Estimates for ideal, clean interfaces

tetragonal WSi2(110) covered by hexagonal ZrNi3(0001) / ML-r²SCAN+rVV10 / work of separation per unit area: 4.4 J/m²
cubic YNiBi(110) covered by cubic RhSi(100) / ML-r²SCAN+rVV10 (remark: this method failed a lab check: work of separation) / work of separation per unit area: 2.14 J/m²